Estimates, from a fitted model

Columns: ML-estimated band gap [electron volts]; ML-estimated thermal conductivity [W/(m K)]; ML-estimated formation enthalpy [eV atom⁻¹]; ML-estimated bulk modulus [GPa]
Dy₄Se₃S₄ = 1.6 2.14 -2.10 66
Ga₈Cr₃Sb₁₂As₂ = 0.41 2.99 -0.18 59
NaCu₁.₇₆Sn₀.₂₄O₄ = 1.4 3.45 -1.02 65
NiIr₃O₆ = 0.9 7.9 -0.88 230
CsPbBr₁.₇₁Cl₁.₂₉ (Pnma) = 2.6 0.307 -1.52 17.2
BiBaBrN₂ = 1.8 1.68 -0.69 44.4
CuAl₂.₄In₀.₆As₂Se₂ = 1.8 3.05 -0.62 68
Al0.95Ga0.05TlO2 = 3.6 2.35 -2.31 70
Ba2ZnO2Br2 = 3.8 1.33 -2.54 42.9
HgRbBr₃ = 3.0 0.382 -1.19 19.2
AgNaGeS₃ = 2.5 0.51 -0.64 33.7
ZnLaCsS₃ = 3.5 0.92 -1.79 26.6
Mg₀.₈₃Cd₀.₁₇O = 5.2 7.7 -2.77 150
Yb0.4In0.6ClO = 4.0 3.83 -2.41 44.4
Nd4(SiO4)3 = 6.2 1.88 -3.62 131
InSrS₃ = 2.2 1.18 -1.40 56
ReAg₅O₆ = 1.5 1.01 -0.73 67
HfMgSe4Sn = 1.2 0.85 -1.14 45.7
Li2SiGa2O6 = 5.9 5.4 -2.58 93
Sn₂NaKS₄ = 1.7 1.82 -0.89 35.8
BaSiSb₂ (Pna2₁) = 0.8 2.29 -0.57 37.9
Hg0.12Be1.88SeS (I-42d) = 3.4 9.0 -0.98 92
Ba₅CdGa₆S₁.₂Se₁₃.₈ = 2.6 0.64 -1.41 36.7
Zn₀.₉₈Sc₁.₉₀₉₅Ga₀.₁₀₀₅O₄ = 5.1 8.3 -3.30 174